Predictions of a model fitted to DFT for known or invented materials.

ML-r2SCAN with HSE06 band edges predicts that YAu on H-terminated diamond(110) (remark: this method failed a lab check) has a Schottky barrier to the conduction band of 4.3 eV.